All results below come from a machine-learned surrogate that estimates what the named method would give; none is a calculation or measurement. Some random noise has been added.

With the ML-HSE06 hybrid DFT functional, the Eb (> 0 is attractive) for neutral defects for Ga-site P complexed with Ga-site Ru in gallium antimonide (GaSb) works out to 0.50 eV.
The ML-HSE06 hybrid DFT result for the binding energy (energy released when two neutral defects form a neutral pair) of MoS₂ monolayer with La occupying one Mo site sitting right next to one Bi atom in place of a host S atom is 0.65 eV.
Question: For an interface between Rh₃Se₈ and Si (001) containing substitutional Al (remark: an idealized interface), what is the bulk-to-interface segregation energy in ML-r2SCAN meta-GGA? Answer: -1.8 eV.
The ML-HSE06 hybrid DFT prediction for the binding energy of the complex (isolated defects minus complex) for neutral defects of the copper-tin pair (CuSi–SnGe) in zincblende Si0.5Ge0.5 (atomically ordered alloy) is about 0.4 eV.
What does ML-HSE06 hybrid DFT give for the binding energy for neutral defects (isolated defects minus complex) of interstitial Al next to interstitial H in hexagonal La2O3 (P-3m1)? 1.64 eV.
For the dopant segregation energy (positive if the dopant prefers the semiconductor interior to every interface site) of N at an interstitial site at the junction of amorphous HfTiO₄ and Si (001) (remark: an idealized interface; a learned potential made the glass), ML-r2SCAN meta-GGA yields -1.2 eV.
The table lists the ML-r2SCAN meta-GGA interface segregation energy for an interstitial vanadium atom at the interface between Yb₃Ge₅ and SiGe (001) (remark: an idealized interface) as -1.61 eV.
Result for a defect pair of a missing O atom and Mo at an interstitial site in ferroelectric orthorhombic hafnium dioxide, ML-HSE06 hybrid DFT level, pairing energy (neutral pair from neutral constituents, positive = bound): 2.2 eV.
Applied to VRh₃ (relaxed from COD 1523066) on Si (111) with a single O interstitial at the interface (remark: an idealized interface), ML-r2SCAN meta-GGA gives the segregation energy (dopant energy at the best interface site minus that inside the semiconductor) as about -0.2 eV.
We consider the Ru (0001)-on-SrO (001) interface carrying F impurities at 1.1e15 cm⁻² (remark: this method failed a lab check: a work of adhesion's change between two substrates), for which the ML-r2SCAN+rVV10 work of separation is about 1.5 J/m².
The ML-HSE06 hybrid DFT Eb (energy cost of separating the pair) for neutral pair from neutral constituents for F at an interstitial site next to Fe at an interstitial site in cubic BAs (F-43m, cubic) is 1.0 eV.
